ML estimates for known or invented materials (not first-principles results)

compound & symmetry & functional & B$_{0}$ [GPa] \\
\hline
Zn2AlSbTe2 & Cmc21 & ML-r2SCAN+rVV10 & 51 \\
Ru$_{3}$Cu$_{4}$Ga$_{4}$ & Immm, no. 71 & ML-r2SCAN & 181 \\